ML estimates for possibly hypothetical materials

When Ba4Sb4Se11 in Pnnm is calculated with ML-r2SCAN+rVV10, without spin-orbit coupling, over all directions, the CBM effective mass is 0.5 m_e. We ran ML-HSE06 hybrid DFT on YCo2SiP in I4mm and found that its predicted energy band gap is 0.0 eV. When K0.5Na0.5SbO3/KTa0.75Nb0.25O3 on LaScO3(001) is calculated with an ML model of a dielectric-dependent hybrid with spin–orbit coupling (remark: this method failed a lab check), the VBO (first layer relative to the second layer) is -0.3 eV. When Ga4Pb3As in P4bm is calculated with ML-r2SCAN+rVV10, the formation energy per atom is 0.0 eV per atom.